Machine-learning estimates, not calculations

## bulk 2H-WSe2, vacant selenium site beside substitutional silicon on the tungsten sublattice
ML-HSE06 results
binding energy (positive if they attract) (Si_W(0) + v_Se(0) → Si_W–v_Se(0)): 0.34 eV

## monoclinic HfO₂, defect pair of interstitial vanadium and In incorporated on the Hf sublattice
ML-HSE06 hybrid DFT results
complex binding energy for (In_Hf–vanadiumᵢ)[2+] formed from In_Hf[-] + vanadiumᵢ[3+] (isolated defects minus complex): 1.12 eV

## BN [F-43m], Ba on B's site next to Ti on B's site
ML-predicted HSE06 results
binding energy (positive if they attract) (Ba_B(-1) + Ti_B(0) → Ba_B–Ti_B(-1)): 0.68 eV

## bixbyite Sc2O3, one Br atom in place of a host O atom and the C_i defect side by side
estimated HSE06 results
binding energy of the complex formed via Br_O(+1) + C_i(+2) → Br_O–C_i(+3): -0.19 eV

## zinc-blende GaAs, P on the As sublattice and an extra Co atom between lattice sites on neighbouring sites
ML-HSE06 results
pair binding energy at total charge +1: 0.05 eV

## bulk 2H-MoS2, nearest-neighbor pair of a Mn_i interstitial and substitutional O on the S sublattice
estimated HSE06 results
defect-pair binding energy for O_S(0) + Mn_i(+1) → O_S–Mn_i(+1): 0.16 eV

## zircon-type HfSiO4, Y on the Si sublattice and Na at a site normally held by Si side by side
ML-predicted HSE06 results
complex binding energy, Na_Si(-1) + Y_Si(-1) → Na_Si–Y_Si(-2): 0.49 eV

## monoclinic ZrO2, nearest-neighbor pair of a vacant zirconium site and a Te_O substitution
surrogate HSE06 results
binding energy (Fermi level at mid-gap): 3.69 eV

## alpha-Al2O3 [R-3c], 1NN complex of the Na interstitial with interstitial H
surrogate HSE06 results
binding energy for H_i(-1) + Na_i(-1) → H_i–Na_i(-2): 0.25 eV

## 4H-SiC, ruthenium in place of one carbon atom beside nitrogen at a carbon site
ML-HSE06 results
reaction energy gain for N_C(+1) + Ru_C(+1) → N_C–Ru_C(+2): -0.2 eV

## diamond-cubic Ge [Fd-3m], substitutional Zn on the Ge sublattice next to an extra, interstitial Co atom
estimated HSE06 results
pair binding energy (Zn_Ge(-2) + Co_i(+1) → Zn_Ge–Co_i(-1)): 0.77 eV

## hexagonal La2O3, nearest-neighbor pair of a Te atom occupying an O site and Ga replacing a La atom
surrogate HSE06 results
binding energy (positive if they attract) (Ga_La(0) + Te_O(+8) → Ga_La–Te_O(+8)): 1.71 eV